All values below are estimates from a machine-learned model of what the named method would give, not calculations or measurements. Some random noise has been added.

The surrogate r2SCAN prediction for the work of adhesion (energy per area to part the interface into relaxed surfaces, leaving the impurity where the energy is lower) of the Os(0001)/B-ended aluminium diboride-type ScB2(0001) boundary decorated with N at a dose of 1.2e15 cm^-2 (remark: not checked against measurements) is 1.3 J/m2.
Result for ZrGe2 on SiGe(001) with a single As atom replacing Si at the interface (remark: an idealized interface), surrogate r2SCAN level, segregation energy: about -0.5 eV.
The surrogate HSE06 functional places the neutral-state binding energy for Sn occupying one Si site in the first coordination shell of the C_i defect in hafnon, HfSiO4 at about 1.0 eV.
For Sb(0001) in contact with LaGaO3(120) (orthorhombic perovskite structure) across an interface containing S at 5.4 atoms per nm² (remark: this method failed a lab check: a work of adhesion's change between two substrates), surrogate r2SCAN+rVV10 gives the work of separation (relaxed, with the impurity staying on whichever surface gives the lower energy) as 0.42 J/m².
